Estimates, from a fitted model

Columns: ML-estimated Debye temperature [K]; ML-estimated modulus of compression [GPa]; ML-estimated thermal conductivity [W/(cm K)]; ML-estimated volume per atom [Å³]
lutetium copper oxide (LuCuO$_{2}$) 310, 139, 0.067, 14.55
indium nickel germanide (InNi$_{2.7}$Ge$_{0.3}$) 310, 162, 0.166, 13.16
NbPd 340, 198, 0.457, 15.95
MoPd3 350, 213, 0.321, 14.58
Sr$_{6}$Ge$_{2}$Si 230, 31.0, 0.0073, 33.7
RbLaP4O12 390, 54, 0.0212, 14.17
silver iron sulfide (Ag$_{0.2}$Fe$_{0.8}$S) 250, 54, 0.0340, 19.53
barium iridium silicide (BaIrSi$_{3}$) 340, 98, 0.183, 19.23
manganese chloride (MnCl$_{4}$) 190, 12.5, 0.0153, 24.6
intermetallic HoFeIn$_{5}$ 230, 75, 0.292, 21.9
BaBi2 140, 36.5, 0.063, 36.5
EuPdBi2 150, 57, 0.104, 26.2
LiRu4Cu3O12 520, 224, 0.074, 9.93
intermetallic Tl$_{2}$Pd$_{3}$ 200, 109, 0.155, 17.78
ErIrIn5 240, 86, 0.426, 22.4
AlSiOs 440, 206, 0.209, 13.76